Estimated by a model fitted to DFT

ML-r2SCAN+rVV10 gives a film of trigonal Co2AlSi2(0001) on cubic AlP(111)A (remark: this method failed a lab check: work of separation) a W_sep of 1.9 J m-2.

ML-r2SCAN+rVV10 predicts that a film of cubic Ca3SnO(100) on tetragonal AuI(001) has a W_sep of 0.95 J m-2.

ML-r2SCAN+rVV10 predicts that the Pd(001)–Ca-terminated CaTiO3(010) interface (remark: this method failed a lab check: a work of adhesion's change between two substrates) has a W_sep of 1.39 J m-2.

ML-r2SCAN+rVV10 predicts that a film of cubic Ba3SnO(111) on trigonal CaCd2P2(0001) (remark: this method failed a lab check: work of separation) has a W_sep of 1.39 J m-2.